Surrogate-model predictions

We ran estimated HSE06 on a complex of an interstitial N atom and one Ti atom in place of a host Si atom at nearest-neighbour separation in β-Si3N4 and found that its charge-conserving binding energy for Ti_Si(-1) + N_i(-1) → Ti_Si–N_i(-2) is 0.6 eV.